Machine-learning estimates, not calculations

Q: What does surrogate hybrid DFT (HSE06) give for Ag on Hf's site next to Ca on Hf's site in HfO2 (space group Pca21) (remark: shallow levels aren't counted)?
A: The transition level above valence band (-2/-3) is 1.57 eV.

Task: estimate the surrogate hybrid DFT (HSE06) result for Ga on C's site next to Sb on Si's site in 4H-SiC (space group P63mc).
Answer: binding energy (positive if they attract) (Fermi level at mid-gap) 0.62 eV